Surrogate-model predictions

We ran ML-estimated DFT-HSE06 on the Mo–Ta complex (Mo_Ga–Ta_Ga) in β-gallium oxide (space group C2/m) and found that its association energy ((Mo_Ga–Ta_Ga)^{•} from Mo_Ga^{×} + Ta_Ga^{•}, isolated defects minus complex) is 0.25 eV.